Rough figures, taken from calculations and perturbed at random

o-hafnium(IV) oxide (Pca21, No. 29), Si_Hf–Y_Hf complex
functional: approximate DFT-HSE06
E_bind ((Si_Hf–Y_Hf)^1- from Si_Hf^0 + Y_Hf^1-, energy released on pairing): 0.16 eV